In place of calculations or measurements, all entries below give a machine-learned model's estimate of what the named method would yield. Some random noise has been added.

The ML-estimated HSE06 prediction for the binding energy of the nearest-neighbour configuration of an adsorbed Mn atom and the Ru adatom in ML MoS<sub>2</sub> (remark: all defects neutral) is 2.1 eV.
For a system consisting of Ga on Ge's site next to interstitial Ru in diamond-cubic Ge (Fd-3m), the ML-estimated HSE06 association energy (neutral defects, energy released on pairing) is about 1.2 eV.
With the ML-estimated HSE06 functional, the binding energy for neutral pair from neutral constituents (> 0 is attractive) for a vacancy of O next to Pt on Ga's site in β-Ga2O3 (C2/m) works out to about 0.71 eV.
Density functional theory with ML-estimated r²SCAN+rVV10 puts the work of separation (relaxed, with the impurity staying on whichever surface gives the lower energy) for a layer of Fe (110) on a substrate of rock salt-type NaCl (110) with 3.0e14 atoms/cm² of F sandwiched between them (remark: this method failed a lab check: a work of adhesion's change between two substrates) at 0.8 J/m2.
[ML-estimated r2SCAN] The separation energy per unit area (after relaxation, impurity kept on the side that minimizes the energy) for the Au (111)/rock salt-type BaO (001) interface after the addition of 4.7 atoms of O per square nanometre (remark: not checked against measurements) is about 0.29 J/m2.
The ML-estimated r²SCAN+rVV10 result for the work of separation of ζ-Fe2N-type Mo<sub>2</sub>C (110) coated with Al (001), with 0.31 ML of O at the boundary (remark: this method has passed no lab check, and failed one on pairs that react) is about 3.40 J/m2.
ML-estimated r2SCAN | the Ir (001)/bixbyite-type Y<sub>2</sub>O<sub>3</sub> (110) stack with 5.1e14 F atoms per square centimetre between the layers (remark: not checked against measurements) | relaxed film-substrate work of separation | 1.86 J/m2
Our ML-estimated r2SCAN estimate of the relaxed film-substrate work of separation for Sb (0001) on anti-CdI2-type Ta<sub>2</sub>C (01-11) with 8.2e14 atoms/cm² of P where the two meet (remark: not checked against measurements) is 0.0 J/m2.
We report the ML-estimated HSE06 complex binding energy (neutral defects, isolated defects minus complex) for Cr on Ge's site next to interstitial Cu in diamond-cubic Ge (Fd-3m) as 2.3 eV.
Here the incremental binding energy (separate cluster and interstitial minus the combined complex, all neutral) for Pd at an interstitial site bound to the Ga2V complex in Ge (germanium) is given by ML-estimated HSE06 as about 3.1 eV.
[ML-estimated HSE06] The trap binding energy (last interstitial only, all species neutral, positive if trapped) for diamond-cubic Ge containing an interstitial Mo atom attached to a complex of one vacancy and three N on adjoining lattice sites is 3.06 eV.
For the binding energy for neutral pair from neutral constituents (isolated defects minus complex) for Si on W's site next to interstitial Zr in 2H-WS2 (P63/mmc), the ML-estimated HSE06 value is 1.69 eV.
System: the nearest-neighbour pair of P substituting for Mo and an empty Mo lattice site in ML MoS<sub>2</sub>; functional: ML-estimated HSE06; pairing energy (isolated neutral defects minus neutral pair, positive if bound): 2.1 eV.
For reference, the ML-estimated HSE06 binding energy (positive if they attract) (between neutral defects) for the Ru–vacancy complex (Ru_B–V_N) in cubic BN (F-43m, #216) is 4.3 eV.
The ML-estimated r²SCAN+rVV10 functional places the work of separation after relaxation for In (101) on wurtzite-type ZnO (10-10) with N at a dose of 2.6e14 cm^-2 between them (remark: this method failed a lab check: a work of adhesion's change between two substrates) at 1.42 J/m2.
